Estimates from a network trained on simulations for possibly hypothetical materials:

Q: What does ML-r2SCAN+U give for SrMnTeO₆ [P3̄]?
A: The predicted band gap is 2.99 eV.

Q: What does ML-r2SCAN+U give for a (111) slab of chromium vanadium oxide Cr₂V₄O₁₃ [P2₁/c]?
A: The ionization energy is 7.11 eV.

Task: estimate the ML-r2SCAN with HSE06 band edges result for magnesium substituting for zinc in zinc selenide ZnSe [F4̄3m] (remark: further charges may be stable).
Answer: transition level above valence band (+1/0) 0.01 eV

Task: estimate the ML-r2SCAN+D3 result for amorphous Se-Ge-Te (21 at.% Ge and 16 at.% Te, balance Se) (remark: a learned potential made the glass).
Answer: predicted gap without tail states 1.53 eV

Q: What does ML-r²SCAN give for the Al host with Zn solute at T = 500 K?
A: The free energy of segregation to grain boundaries is -0.16 eV.

Q: What does ML-HSE give for the neodymium zinc rhodium oxide Nd₂ZnRhO₆ [P6₁]?
A: The electronic permittivity is 5.70.

Task: estimate the ML-r²SCAN result for Nb₂O₂(Se₂O₅)(SeO₃)₂ [Pc].
Answer: hole mass 5.2 m_e

Q: What does ML-r2SCAN+U give for mullite-type PbAlO(BO₃)?
A: The shear modulus is 53 GPa.

Task: estimate the ML-r2SCAN+rVV10 result for a film of cubic CdSe(110) on monoclinic CaAl₄O₇(100) (remark: this method failed a lab check).
Answer: work of separation 0.54 J/m²

Q: What does ML-r2SCAN+rVV10 give for C₆H₂₀Br₂N₂O₂ [P1̄]?
A: The electron effective mass is 0.93 electron masses.

Q: What does ML-r2SCAN+rVV10 give for 1L-PtS₂ in contact with AuIn₂(111)?
A: The unrelaxed work of separation is 0.61 J/m².

Q: What does ML-r2SCAN+rVV10 with HSE06 band edges give for the cubic ZrO₂(110)/cubic CoAl₂O₄(100) heterointerface?
A: The valence offset (film less substrate) is -0.84 eV.

Task: estimate the ML-r²SCAN result for intermetallic Ti₂Pb [Pnma].
Answer: formation energy -0.11 eV per atom

Q: What does ML-r²SCAN give for amorphous Sb oxynitride with 32% N (remark: a learned potential made the glass)?
A: The formation energy is -1.17 eV/atom.

Task: estimate the ML-r2SCAN with HSE06 band edges result for a Nb₃In contact to diamond(100) (remark: this method failed a lab check).
Answer: electron barrier 3.93 eV

Q: What does ML-r2SCAN+rVV10 give for amorphous Ti-Y-O (cation ratio Ti:Y = 81:19) (remark: a learned potential made the glass)?
A: The density is 4.23 g/cm³.

Q: What does ML-r²SCAN give for Ag₂₆Te₇O₃₄ [P2]?
A: The electronic permittivity by r2SCAN is 6.35.

Q: What does ML-r²SCAN give for amorphous silicon titanium aluminum oxide (Si₀.₄₅Ti₀.₃₁Al₀.₂₄O₁.₈₈) (remark: a learned potential made the glass)?
A: The formation energy is -2.99 eV/atom.

Task: estimate the ML-r²SCAN result for a (101̄1) slab of intermetallic ScZrCrAl₃ [P3̄m1].
Answer: surface energy 1.73 J/m²

Q: What does ML-r2SCAN+rVV10 give for amorphous S-Se-Ge (32 at.% Se and 5 at.% Ge, balance S) (remark: a learned potential made the glass)?
A: The Young's modulus is 10.6 GPa.

Q: What does ML-r2SCAN+rVV10 give for amorphous B₁₃.₇Sn₁₂.₆Ge₁₁.₈O₄₇N₁₄.₉ (remark: a learned potential made the glass)?
A: The formation energy is -1.59 eV/atom.

Q: What does ML-r2SCAN+rVV10 give for amorphous In51Sn32Zn17 oxide (remark: a learned potential made the glass)?
A: The density is 6.65 g/cm³.

Task: estimate the ML-r2SCAN+rVV10 result for the silver aluminum telluride AgAl₅Te₈ [P4̄2m].
Answer: bulk modulus 35.3 GPa

Q: What does ML-r2SCAN with hybrid band edges give for amorphous Al₀.₇Si₀.₃O₀.₃₇N₀.₈₆/GaN (remark: a learned potential made the glass; this method failed a lab check)?
A: The electron barrier is 1.86 eV.